Machine-learning estimates, not calculations

Calculations on the first-neighbour pair formed by one Na atom in an interstitial position and Ga on the Y sublattice in cubic Y2O3 with estimated HSE06 yield a binding energy at E_F = the conduction band's bottom of 0.76 eV.